Surrogate-model predictions for real and hypothetical materials:

| Compound | Method | Remark | Result |
|---|---|---|---|
| amorphous SiO2/HfO2 with a mixed-oxide dipole layer (50% Al, 50% Ge) | ML-DFT (r2SCAN) | a learned potential made the glass; this method failed a lab check; the HfO2 is largely crystalline | V_th shift 0.121 V |
| glassy silicon calcium oxynitride (Ca/(Si+Ca) = 0.13, N/(N+O) = 0.7) | ML-r2SCAN+rVV10 | a learned potential made the glass | modulus of elasticity 174 GPa |